Estimated by a model fitted to DFT

compound; case; functional; E_bind (Sc_Hf^{-} + Si_O^{2+} -> (Sc_Hf–Si_O)^{+}, energy cost of separating the pair) [eV]
monoclinic HfO2; O-site Si neighboring Hf-site Sc; ML-HSE06; 1.18